Surrogate-model predictions

silicon, Pt on Si's site next to interstitial N | estimated HSE06 (remark: shallow levels aren't counted) | transition level above valence band (+1/0) 0.34 eV
diamond-cubic Ge (space group Fd-3m), Co atom occupying a Ge site next to Zn in place of one Ge atom | estimated HSE06 | binding energy evaluated at the conduction band's bottom -0.11 eV
hexagonal La2O3, F replacing an O atom paired with Sb on the La site | surrogate HSE06 | binding energy, neutral complex from neutral partners 0.79 eV
GaAs (space group F-43m), migration of interstitial iron, zinc-blende, charge +3 | surrogate r2SCAN | kinetic barrier to long-range diffusion 0.83 eV
orthorhombic Si2N2O, substitutional As on the O site immediately neighbouring S occupying one N site | ML-predicted HSE06 | binding energy (Fermi level at the valence band's top) -0.58 eV
monoclinic HfO2 (space group P21/c), nearest-neighbor pair of Mg on the Hf site and an As_O substitution | ML-HSE06 (remark: shallow levels aren't counted) | transition level above valence band (+5/+3) 1.12 eV
wurtzite GaN, nearest-neighbour configuration of Mg substituting for Ga and Ti on the Ga sublattice | ML-predicted HSE06 | pair binding energy for a Fermi level at the conduction band's bottom 0.26 eV
rhombohedral LaAlO3 (space group R-3c), indium at an aluminum site paired with a H_i interstitial | estimated HSE06 | pair binding energy (In_Al(+1) + H_i(+1) → In_Al–H_i(+2)) -0.01 eV
rutile GeO2, first-neighbour pair formed by the Se-on-O substitution and an empty Ge lattice site | surrogate HSE06 (remark: shallow levels aren't counted) | +3/+2 thermodynamic level (from VBM) 0.75 eV
MgO (space group Fm-3m), Ge_Mg + V_Mg complex [-2], rock-salt | ML-r2SCAN | energy barrier for diffusion (excluding formation) 2.15 eV
4H-SiC, Mo on Si moving with a neighbouring V_Si with charge -2 | ML-r2SCAN | migration barrier 3.84 eV
bulk 2H-MoS2, C substituting for S and the Cl_i defect side by side | surrogate HSE06 | complex binding energy for total charge 0 1.76 eV
zinc-blende CdTe (space group F-43m), complex of interstitial Cu and an extra, interstitial H atom | surrogate HSE06 (remark: shallow levels aren't counted) | +2/0 charge-state transition energy above the VBM 0.87 eV
2H-WS2, Ge on W's site next to interstitial Cr | surrogate HSE06 (remark: shallow levels aren't counted) | transition level above valence band (0/-1) 1.43 eV
zinc-blende ZnTe, C on Te's site next to interstitial Ni | ML-estimated HSE06 | pair binding energy (C_Te(-2) + Ni_i(+1) → C_Te–Ni_i(-1)) 1.17 eV
ZnS, Al_Zn-V_Zn pair, q = -1, zinc-blende | ML-r2SCAN | diffusion barrier 1.63 eV